Surrogate-model predictions for possibly hypothetical materials (not simulated directly):

Task: estimate the ML-r2SCAN result for the AlLa–amorphous zirconia interface (remark: a learned potential made the glass).
Answer: unrelaxed work of separation 3.11 J m⁻²

Q: What does ML-r2SCAN give for the crystalline HfTiN<sub>2</sub>–amorphous hafnium silicate interface, with 7 O/nm² at the interface (remark: a learned potential made the glass)?
A: The unrelaxed work of separation is 3.37 J m⁻².

Q: What does ML-r2SCAN give for Fe3W on amorphous ZrO2 (remark: a learned potential made the glass)?
A: The unrelaxed work of separation is 2.62 J m⁻².

Task: estimate the ML-r2SCAN result for MnRu on amorphous Al2O3 (remark: a learned potential made the glass).
Answer: unrelaxed work of separation 1.65 J m⁻²

Task: estimate the ML-r2SCAN result for the Ba<sub>3</sub>Fe–amorphous zirconia interface (remark: a learned potential made the glass).
Answer: unrelaxed work of separation 2.83 J m⁻²

Q: What does ML-r2SCAN give for the InNi–amorphous zirconia interface, with 7 O/nm² at the interface (remark: a learned potential made the glass)?
A: The unrelaxed work of separation is 2.57 J m⁻².

Q: What does ML-r2SCAN give for CuIr on amorphous ZrO2 (remark: a learned potential made the glass)?
A: The unrelaxed work of separation is 1.67 J m⁻².

Task: estimate the ML-r2SCAN result for the Ru<sub>3</sub>Mg–amorphous hafnium silicate interface (remark: a learned potential made the glass).
Answer: unrelaxed work of separation 1.65 J m⁻²

Task: estimate the ML-r2SCAN result for the TaSi–amorphous hafnium silicate interface, with 2 O/nm² at the interface (remark: a learned potential made the glass).
Answer: unrelaxed work of separation 1.51 J m⁻²

Q: What does ML-r2SCAN give for Ir3Tc on amorphous ZrO2 with 7 O/nm² between them (remark: a learned potential made the glass)?
A: The unrelaxed work of separation is 2.28 J m⁻².

Task: estimate the ML-r2SCAN result for crystalline TcW on amorphous Al2O3 with 7 O/nm² between them (remark: a learned potential made the glass).
Answer: unrelaxed work of separation 1.79 J m⁻²

Q: What does ML-r2SCAN give for the Ru<sub>3</sub>Sc–amorphous alumina interface (remark: a learned potential made the glass)?
A: The unrelaxed work of separation is 2.92 J m⁻².